Estimates, from a fitted model

Columns: ML-estimated volume per atom [Å^3]; ML-estimated enthalpy of formation [eV per atom]; ML-estimated highest Γ-point phonon frequency [meV]; ML-estimated hardness [gigapascals]
monoclinic ZnH2S2O8 (P2_1/c), 11.1 -1.49 305 2.73
Pr4Cu6W9O36, 13.5 -2.27 114 5.7
PrFeB4, 10.5 -0.53 109 19.5
NbGeF7, 15.2 -2.78 89.6 1.84
Pr5.75Gd0.25Mn2S7O6, 18.3 -2.65 67.6 4.76
Zr0.3Ru0.7O3, 16.4 -1.41 116 4.10
RbMgSe2ClO6F2, 17.4 -1.61 119 1.98
Te6O2NBrCl4, 27 -0.49 108 1.19